# Neural-network predictions for known or invented materials (not first-principles results)

compound & space group & functional & plasma energy [eV] \\
\hline
Al3 Cu1 Ni2 & P4/mmm, no. 123 & ML-r2SCAN meta-GGA & 6.6 \\
ScMn4Al8 & I4/mmm & ML-r2SCAN meta-GGA & 2.8 \\